Approximate values: calculated results with some random noise added.

The approximate DFT-HSE06 number for the binding energy of the complex for neutral defects (isolated defects minus complex) of Ga on Al's site next to Ge on Al's site in wurtzite AlN (P63mc) is about 0.47 eV.
With exchange and correlation described by approximate DFT-r2SCAN, the ΔE_seg (GaAs bulk → interface) for Sn incorporated on Ga or In sites at the In0.5Ga0.5P/GaAs(001) heterojunction interface (0.78×10¹⁴ per cm²) is about -0.03 eV.
The approximate DFT-HSE06 functional places the binding energy of the complex for n-type limit, E_F = E_c (isolated defects minus complex) for S on N's site next to Si on Ga's site in wurtzite GaN (P63mc) at about -0.94 eV.
Method: approximate DFT-HSE06; property: binding energy of the complex for neutral defects (isolated defects minus complex); structure: the P–In complex (P_Ge–In_Ge) in germanium-I; value: about 1.77 eV.
For a N dopant on an O site in hafnium silicate (I4_1/amd), the charge-state transition level (+/2+) referenced to the VBM at the approximate DFT-HSE06 level of theory is 1.32 eV.
[approximate DFT-r2SCAN] The upper limit on E_mig for 3D diffusion for interstitial Al (Al_i) diffusion in gallium nitride (P6_3mc, wurtzite, 3+ charge state) is 1.84 eV.
At the approximate DFT-r2SCAN level, the relative energy when substituting for Si in the first Si atomic layer (main interface site = 0) for the Ge/Si(111) heterojunction with Se on an interfacial Ge or Si site (1.95×10¹⁴ per cm²) is 0.03 eV.
Question: For the Te–Cd complex (Te_P–Cd_Ga) in zinc-blende gallium phosphide, what is the binding energy of the complex for E_F = E_v + E_g/2 (isolated defects minus complex) in approximate DFT-HSE06? Answer: about 0.8 eV.
Approximate r2SCAN+rVV10 with HSE06 band edges puts the conduction band offset (Ca4As2O relative to BaHCl) for Ca4As2O (001)/BaHCl (001) at -0.57 eV.
Entry for a Σ19(331) grain boundary in Rh, second form, with O for its tight atom: approximate DFT-r2SCAN ΔE_seg per defect = -1.35 eV.
Note on Rh in the Ir matrix (T = 800 K): ΔE_seg (deepest site) with approximate DFT-r2SCAN is 0.0 eV.
The approximate DFT-r2SCAN data give the binding energy of the complex for (N_Si–Pt_Si)^{+} from N_Si^{+} + Pt_Si^{0} (isolated defects minus complex) for the Pt–N complex (Pt_Si–N_Si) in diamond cubic silicon as 1.42 eV.
The approximate r2SCAN+rVV10 with HSE06 band edges result for the valence band offset (NaBr relative to Mg2Sn) of NaBr (100)/Mg2Sn (111) is -4.03 eV.
The approximate r2SCAN+rVV10 with HSE06 band edges functional places the valence band offset (In2Se3-oct relative to ZrNI) for ZrNI on In2Se3-oct (remark: unreliable, as it has next to no gap; this method failed a lab check: barrier for holes) at -1.13 eV.
Result for the Si–Al complex (Si_In–Al_In) in bixbyite indium oxide (remark: the host may rearrange around Al_In–Si_In(+3)), approximate DFT-HSE06 level, charge-state transition level (2+/3+) referenced to the VBM: 0.21 eV.
